Estimated by a model fitted to DFT

- WSe2 (space group P63/mmc), interstitial Fe atom [+1], bulk 2H: ML-HSE06 migration barrier 0.85 eV
- Al2O3, interstitial Se atoms in the -2 charge state, corundum: ML-predicted r2SCAN energy barrier for diffusion (excluding formation) 1.95 eV
- CaF2 (space group Fm-3m), Sn in interstitial configuration in the +4 charge state, fluorite-type: ML-estimated HSE06 migration barrier 2.66 eV
- GaAs, Be on interstitial sites [0], zinc-blende: ML-r2SCAN migration enthalpy 0.87 eV
- TiO2, mobile interstitial P [-1], anatase: ML-predicted r2SCAN rate-limiting migration barrier 1.48 eV
- YOF, interstitial Mn in charge state 0, rhombohedral: ML-estimated r2SCAN migration barrier 2.03 eV
- La2O3 (space group P-3m1), Ta migration by the interstitial mechanism, hexagonal, charge +1: ML-r2SCAN migration barrier 1.31 eV
- Ga2O3, Br in interstitial configuration carrying total charge +3, β-phase: estimated HSE06 kinetic barrier to long-range diffusion 0.69 eV
- MgO (space group Fm-3m), Cr migration by the interstitial mechanism, rock-salt, charge +2: surrogate r2SCAN rate-limiting migration barrier 0.73 eV
- In2O3 (space group Ia-3), Li hopping via vacancies, bixbyite, on In's site, paired with a vacancy of In, charge -5: surrogate r2SCAN energy barrier for diffusion (excluding formation) 1.62 eV
- GeO2 (space group P42/mnm), Mo migration by the interstitial mechanism, rutile, charge +3: ML-r2SCAN migration barrier 2.04 eV
- WS2, mobile interstitial Cl in charge state +1, bulk 2H: estimated r2SCAN kinetic barrier to long-range diffusion 0.86 eV
- ZrO2 (space group P42/nmc), +2 state of the Au interstitial, tetragonal: ML-estimated HSE06 activation energy for migration 1.92 eV
- SiC, -2 state of S(C) diffusing via V(C), 3C: estimated HSE06 hopping barrier for long-range diffusion 4.23 eV
- fcc Al, Te substituting Al and migrating via a Al vacancy: surrogate r2SCAN long-range migration barrier 1 eV
- TaC (space group Fm-3m), Zr hopping via vacancies, rock-salt, on C's site, paired with a vacancy of C: estimated r2SCAN diffusion barrier 6.04 eV
- ZnTe, +4 state of O_Te–V_Te pair, zinc-blende: ML-predicted HSE06 diffusion barrier 1.38 eV
- CdTe (space group F-43m), Si migration by the interstitial mechanism, zinc-blende, charge -2: surrogate r2SCAN migration barrier 0.8 eV
- bixbyite scandium oxide, interstitial vanadium diffusion, q=+2: estimated HSE migration barrier 2.33 eV
- zinc-blende ZnSe, Ti atom at an interstitial site, q = +2: ML-predicted HSE06 hopping barrier for long-range diffusion 1.28 eV
- LiTaO3 (space group R3c), +2 state of the interstitial Sn atom, rhombohedral: surrogate HSE06 migration barrier 1.71 eV
- AlAs, Ru in interstitial configuration in the +1 charge state, zinc-blende: estimated HSE06 kinetic barrier to long-range diffusion 1.1 eV
- ZnS (space group F-43m), Te interstitial [-2], zinc-blende: ML-r2SCAN activation energy for migration 1.22 eV
- SrTiO3 (space group I4/mcm), Nb_i in the +2 charge state, tetragonal: ML-estimated r2SCAN rate-limiting migration barrier 2.11 eV